Surrogate-model predictions

According to ML-predicted r2SCAN, Co migration by the interstitial mechanism in Sc2O3 [Ia-3] (bixbyite, charge +1) has a rate-limiting migration barrier of 1.36 eV. At the ML-estimated r2SCAN level, Ru migration by the interstitial mechanism in Y3Al5O12 [Ia-3d] (garnet, charge +2) shows a migration barrier of 1.43 eV. At the ML-r2SCAN level, Al-site H with an adjacent Al vacancy in Al (fcc) shows a migration enthalpy of 0.74 eV. According to estimated HSE06, B atom at an interstitial site in the +1 charge state in MgO (rock-salt) has a long-range migration barrier of 2.13 eV. According to ML-estimated r2SCAN, the interstitial Mg atom carrying total charge 0 in Hf0.5Zr0.5O2 in hafnia's polar orthorhombic form, with Hf and Zr in alternate (001) planes has a migration barrier of 1.7 eV. According to estimated HSE06, a single S atom replacing O with the Ga_Ti substitutional defect as its nearest neighbour in anatase TiO2 has an energy released by the reaction Ga_Ti(-1) + S_O(0) → Ga_Ti–S_O(-1) of 0.47 eV. According to ML-HSE06, the -2 state of S_Si–V_Si pair in SiC [F-43m] (3C) has a long-range migration barrier of 4.68 eV. According to ML-HSE06, the nearest-neighbour pair of substitutional Ga on the B site and a single Li interstitial in zinc-blende BAs has a binding energy evaluated at the valence band's top of 0.19 eV.